Surrogate-model predictions

At the estimated r2SCAN+rVV10 level, P6₃/mmc NiSb(0001) deposited on P3̄m1 Ni₂In₃(0001) shows an interfacial work of separation of 3 J/m2. According to estimated r2SCAN+rVV10, P4/mmm CuAu(101) deposited on Fd3̄m YNi₂(111) has an interfacial work of separation of 3.4 J/m2. According to estimated r2SCAN+rVV10, Re(0001)/Nb-terminated 211 MAX-type Nb₂AlC(0001) (remark: this method has passed no lab check, and failed one on pairs that react) has an interfacial work of separation of 5.5 J/m2. According to estimated r2SCAN+rVV10, P6/mmm ZrB2(10-11) on F-43m AlP(110) (remark: this method failed a lab check: work of separation) has an interfacial work of separation of 1.9 J/m2. At the estimated r2SCAN+rVV10 level, P4₂/mnm IrO₂(101) deposited on P4/mmm FePt(001) shows an interfacial work of separation of 4 J/m2. At the estimated r2SCAN+rVV10 level, Ibam Ba₂ZnAs₂(010) deposited on Fm3̄m PbS(100) shows an interfacial work of separation of 0.7 J/m2. According to estimated r2SCAN+rVV10, Li(110)/rock salt-type HfC(001) (remark: this method has passed no lab check, and failed one on pairs that react) has an interfacial work of separation of 1.7 J/m2. At the estimated r2SCAN+rVV10 level, TiN(001)/rhenium trioxide-type ReO₃(110) (remark: this method has passed no lab check, and failed one on pairs that react) shows an interfacial work of separation of 1.5 J/m2. At the estimated r2SCAN+rVV10 level, Fm3̄m Pd(100) deposited on Fd3̄m Ge(111) (remark: this method failed a lab check: work of separation) shows an interfacial work of separation of 3.3 J/m2. According to estimated r2SCAN+rVV10, P63/mmc Ta2AlC(0001) on P63mc CdS(0001)A (remark: this method failed a lab check: work of separation) has an interfacial work of separation of 3.2 J/m2. At the estimated r2SCAN+rVV10 level, P4̄m2 InGaP₂(112) [zincblende (110)] deposited on I4̄2d CuBSe₂(101) shows an interfacial work of separation of 1 J/m2. According to estimated r2SCAN+rVV10, Fm3̄m Li₂S(110) deposited on P4/mbm RbAlF₄(100) has an interfacial work of separation of 0.7 J/m2. According to estimated r2SCAN+rVV10, P6₃mc KSnAs(101̄0) deposited on P4/nmm LaOF(001) has an interfacial work of separation of 0.7 J/m2. According to estimated r2SCAN+rVV10, P6₃/mmc CuScO₂(112̄0) deposited on F4̄3m AlP(110) has an interfacial work of separation of 1.2 J/m2. According to estimated r2SCAN+rVV10, P4₂/mnm MoO₂(101) deposited on Aem2 Ta₃S₂(010) has an interfacial work of separation of 0.7 J/m2. At the estimated r2SCAN+rVV10 level, Pm3̄n V₃Ge(110) deposited on Pm3̄m TmAu(110) shows an interfacial work of separation of 3.4 J/m2. At the estimated r2SCAN+rVV10 level, P2₁/c Ba₃As₁₄(011) deposited on P3̄m1 MgI₂(0001) shows an interfacial work of separation of 0.1 J/m2. At the estimated r2SCAN+rVV10 level, Pm3̄n V₃Si(100) deposited on P2₁/c Ag₂SiS₃(001) (remark: this method failed a lab check: work of separation) shows an interfacial work of separation of 2.4 J/m2. At the estimated r2SCAN+rVV10 level, Fd3̄m LuIr₂(110) deposited on P6₃/mmc Tm(101̄0) shows an interfacial work of separation of 4.3 J/m2. According to estimated r2SCAN+rVV10, P21/m Nb2Se3(10-1) on Pnma Ca3AsN(100) (remark: this method failed a lab check: work of separation) has an interfacial work of separation of 0.8 J/m2. According to estimated r2SCAN+rVV10, P4̄2₁c Pd₄S(001) deposited on Pnma Sb₂S₃(100) (remark: this method failed a lab check: work of separation) has an interfacial work of separation of 1.7 J/m2. At the estimated r2SCAN+rVV10 level, Pnma YCrO₃(100) deposited on F4̄3m SiC(110) shows an interfacial work of separation of 3.4 J/m2. According to estimated r2SCAN+rVV10, I4/mmm SnF₄(001) deposited on Fm3̄m NaBr(110) has an interfacial work of separation of 0.3 J/m2. At the estimated r2SCAN+rVV10 level, I4̄2d CuGaTe₂(110) deposited on Fm3̄m SnF₃(110) shows an interfacial work of separation of 0.4 J/m2.